| Crystal | Space group | System | Functional | Remark | Result |
|---|---|---|---|---|---|
| cubic VNi7 | Fm-3m | - | ML-r²SCAN | - | estimated band gap 0.00 eV |
| triclinic La2Y4Mg3Zn3S15 | P-1 | zirconium dopant on a lanthanum site (ZrLa) | ML-r2SCAN+rVV10 with HSE06 band edges | further charges may be stable | transition level above valence band (+1/0) 2.10 eV |
| VNi2Ga on AlN(0001) | - | - | ML-r2SCAN with HSE06 band edges | this method failed a lab check | electron barrier 2.40 eV |
| Ca2CuGe2 | Fdd2 | - | ML-r²SCAN | - | bulk modulus 58 GPa |
| rhombohedral KCdAsO4(11-23) slab | R-3 | - | ML-r²SCAN | - | ionization potential 6.19 eV |
| Ba2S9 | P-1 | (112) surface, from the bulk band edges | ML-HSE06 | - | ionization potential 5.39 eV |
| rhombohedral K4ZrTiTe6 | R-3 | - | ML-r2SCAN+rVV10 | - | electron effective mass 2.12 m_e |
| CaGe on 6H-SiC(0001) | - | - | ML-r²SCAN | - | interface energy 1.86 J/m² |